Rough figures, taken from calculations and perturbed at random.

With exchange and correlation described by approximate r2SCAN+rVV10 with HSE06 band edges, the conduction band offset (GaS relative to ZrS3) for the gallium(II) sulfide/zirconium trisulfide vdW heterojunction is 0.82 eV.
In the approximate r2SCAN+rVV10 description of P4/mmm TiAl(110) on Pm-3m LaAlO3(110) (remark: this method failed a lab check: work of separation), the work of separation W_sep is about 1.59 J/m^2.
Method: approximate hybrid DFT (HSE06); property: energy of partitioning from GaAs into Al0.5Ga0.5As; structure: Bi in place of As at the interface of Al0.5Ga0.5As on GaAs(001) (1.56×10¹⁴ per cm²); value: about 0.23 eV.
In the approximate HSE06 + spin-orbit coupling description of GaAs0.875P0.125/In0.25Ga0.75P on GaAs(001), the valence band offset (GaAs0.875P0.125 relative to In0.25Ga0.75P) is 0.1 eV.
According to approximate DFT (r2SCAN), the highest TS energy among impurity hops for Hf-vacancy-assisted migration of Hf-site Nb in polar orthorhombic hafnium oxide (Pca21, charge state -3) (remark: The r2SCAN search in the smaller supercell gave a path whose top lies 0.3 eV above this path's highest saddle in that same cell) equals 3.05 eV.
Question: For Mg on Al's site next to Y on Al's site in α-Al2O3 (R-3c), what is the ΔE relative to the closest pair (lowest found, q = -1, d = 3.85 Å) in approximate DFT (r2SCAN)? Answer: -0.27 eV.
The activation barrier for 3D migration (upper bound) for interstitial Hf (Hf_i) diffusion in zircon-type ZrSiO4 (I41/amd, charge state +2) (remark: In r2SCAN a form with the displaced host atom further from the guest, or the host further rearranged, lies up to 0.1 eV below the lowest compact form), according to approximate DFT (r2SCAN), is 2.15 eV.
When F_i at the GaP/Si(001) heterointerface (1.69 × 10¹⁴ atoms per square centimeter) is treated with approximate DFT (r2SCAN), the interface segregation energy E_seg with respect to bulk Si is about -0.4 eV.
If you need the association energy for neutral defects (positive = bound) for a pair made of a F interstitial and substitutional C on the O site in monoclinic hafnium oxide (remark: C_O–F_i can rearrange into a lower defect; the host may rearrange around F_i(0); F_i can rearrange into a lower defect), approximate hybrid DFT (HSE06) gives 3.39 eV.
We consider YPt2 on AlGaN2(0001) (remark: this method failed its lab check), for which the approximate r2SCAN with HSE06 band edges electron injection barrier is 3.3 eV.
Using approximate hybrid DFT (HSE06), we find that the trap depth Ec − Et (+3/+2) for a pair made of an O vacancy and substitutional Nb on the Hf site in monoclinic hafnium oxide (P21/c) is about 2.75 eV.
Modelling S migration by the interstitial mechanism in HfO2 (P21/c, monoclinic, charge +2) with approximate hybrid DFT (HSE06), one finds that the (1 0 0) in-plane migration barrier is about 2.86 eV.
At the approximate hybrid DFT (HSE06) level, the metastable trap level Et − Ev (0/-1) for a pair made of a H interstitial and substitutional Si on the Sc site in cubic scandium oxide is about 5.71 eV.
For C on O's site next to La on Al's site in α-Al2O3 (R-3c) (remark: C_O–La_Al(+4) may not be converged; the host may rearrange around C_O–La_Al(+2); the host may rearrange around C_O–La_Al(+4)), the approximate hybrid DFT (HSE06) trap depth Ec − Et (+4/+2) is about 6.1 eV.
The approximate hybrid DFT (HSE06) result for the association energy for neutral defects (positive = bound) of a pair made of a H interstitial and substitutional O on the As site in zinc-blende gallium arsenide is about 1.9 eV.
The entry for a gallium arsenide/ZnS0.125Se0.5Te0.375 heterostructure grown on GaAs(110) records the approximate HSE06 + spin-orbit coupling valence band offset (GaAs relative to ZnS0.125Se0.5Te0.375) as about 0.2 eV.
